1. TaCuGa2 (space group P4/mmm): ML-r²SCAN plasma frequency 5.4 eV
2. CdHfMoO6 (space group P21/c), (100) surface: ML-r²SCAN specific surface energy 0.8 J m-2
3. Al4Ca2O23P2SbV3 (space group P3m1): ML-r²SCAN static k value 10
4. IO6PbY(10-11) surface (space group R-3c): ML-r²SCAN specific surface energy 0.6 J m-2
5. In5LaPt (space group P4/mmm), neutral indium vacancy, In-rich growth conditions: ML-r²SCAN energy of formation 0.8 eV
6. amorphous W57Si23Ti20: ML-r²SCAN (remark: a learned potential made the glass) mass density ρ_m 12.9 g/cm^3
7. GaP0.3125As0.6875/Ga0.625In0.375P heterojunction on a (110) GaP substrate: ML-HSE06 + SOC (remark: this method failed a lab check) valence band offset E_v(GaAs0.6875P0.3125) − E_v(In0.375Ga0.625P) 0.3 eV
8. Ba2Ga2La2Rh2S11 (space group P21): ML-HSE06 predicted energy band gap 2.1 eV